{"compound": "Sr3ZrO5", "space_group": "P4/ncc", "method": "ML-DFT (r2SCAN)", "direction-averaged coefficient of linear thermal expansion (CLTE) at 300 K [10⁻⁶/K]": 11.0}
{"compound": "Au₄Ni₉Ga₂In₃", "space_group": "P4/mmm, No. 123", "system": "vacancy-mediated In self-diffusion, path: the easiest", "method": "ML-r2SCAN on a learned potential's paths", "diffusion barrier [eV]": 1.05}